Surrogate-model predictions

surrogate r²SCAN+rVV10 gives Pm-3m CoAl(110) on P6/mmm ThNi2(10-11) a work of separation W_sep of 3.24 J/m2.